Estimates for ideal, clean interfaces

ScNbO₄(010) [P2/c] covered by Na(111) [Im3̄m] by ML-r2SCAN+rVV10 (remark: this method failed a lab check: work of separation) → work of separation (WoS) 0.7 J m-2
C2/m Ta2Te3(20-1) on P4/mbm Nb3B2(111) by ML-r2SCAN+rVV10 → work of separation (WoS) 1.59 J m-2